Surrogate-model predictions

a FeRh(100) (Pm-3m)/HoTe(100) (Fm-3m) stack was studied in surrogate r2SCAN+rVV10, where its work of separation (WoS) equals 2.47 J m-2.
Within surrogate r2SCAN+rVV10, R-3m PtTe(0001) on Pnma Pt3Ge2(100) is found to have a work of separation (WoS) of 1.65 J m-2.
Within surrogate r2SCAN+rVV10, an Au(100) (Fm-3m)/NdGa2(10-12) (P6/mmm) stack is found to have a work of separation (WoS) of 2.76 J m-2.
a MoC(10-11) (P-6m2)/GeSe(100) (Pnma) stack was studied in surrogate r2SCAN+rVV10 (remark: this method failed a lab check: work of separation), where its work of separation (WoS) equals 2.15 J m-2.
Within surrogate r2SCAN+rVV10, I4/mmm Y2BiO2(101) on I-43d Sc4C3(100) (remark: this method failed a lab check: work of separation) is found to have a work of separation (WoS) of 1.82 J m-2.
P6222 TaGe2(10-11) on Cmc21 MoP2(010) was studied in surrogate r2SCAN+rVV10, where its work of separation (WoS) equals 1.97 J m-2.
Fm-3m TaN(100) on I41/amd TbVO4(110) was studied in surrogate r2SCAN+rVV10 (remark: this method failed a lab check: work of separation), where its work of separation (WoS) equals 1.62 J m-2.
a BaNiO3(11-20) (P6_3/mmc)/KNdTe2(10-14) (R-3m) stack was studied in surrogate r2SCAN+rVV10, where its work of separation (WoS) equals 1.35 J m-2.